formula; symmetry; case; functional; remark; result
ZnMn2O4; I41/amd; (101) surface; ML-DFT-r2SCAN; -; occupied surface-state energy relative to the VBM 0.23 eV
Rb6Ba4Li3Ag9Se13; I4mm; -; ML-r2SCAN+rVV10; -; density ρ 5.5 g cm⁻³
BaCu4Sn; C2/m, no. 12; -; ML-DFT-r2SCAN; -; plasmonic quality factor −ε_1/ε_2 at 633 nm 0.5
BaLaLiSe3; Cmcm, no. 63; (130) slab, from the bulk band edges; ML-r2SCAN+rVV10; -; conduction band minimum below the vacuum level 2.6 eV
La6RhPdAl; P312, no. 149; -; ML-DFT-r2SCAN; -; min. plasma freq. 1.9 eV
Hf4CuIr; P4/mmm, no. 123; -; ML-DFT-r2SCAN; -; minimum unscreened plasma energy over polarizations 2.4 eV
Ga4CaS7; P-6m2, no. 187; -; ML-DFT-r2SCAN; -; lattice contribution to the permittivity ε_latt 4.3
ordered AlSb0.5P0.5; P-4m2, no. 115; temperature: 300 K; ML-r2SCAN+rVV10; -; 100 × τ_4ph⁻¹/τ_total⁻¹ for heat-carrying modes 11
Ti12Fe3Ag3Sb2Pd; P6/mmm, no. 191; -; ML-DFT-r2SCAN; -; fractional change in magnetic moment per fractional change in volume 4.6
Cu(001) bonded to YSi(111) (CrB type); -; -; ML-r2SCAN+rVV10; this method failed a lab check; work of adhesion (capped at twice the metal surface energy) 2.6 J m-2
Li4CaAs2; I41/amd, no. 141; -; ML-DFT-r2SCAN; -; hole density-of-states effective mass 1.6 mₑ
BaSr3Zr4N8; Cmce; -; ML-DFT-r2SCAN; -; hole effective mass along the c axis 1.3 mₑ
LiMnVF6; P321, no. 150; -; ML-r2SCAN+U shifted to the HSE06 gap; -; predicted absorption edge offset above E_g 0.19 eV
BaRaB4O8; P422; -; ML-DFT-r2SCAN; -; average LO phonon energy 45 meV
FeMo2O5; Cmcm, no. 63; -; ML-r2SCAN+U; -; max. atomic moment 3.8 μ_B
Cs8ZrW6O24; C2/m, no. 12; -; ML-r2SCAN+SOC; -; SOC-corrected r2SCAN band gap 4.8 eV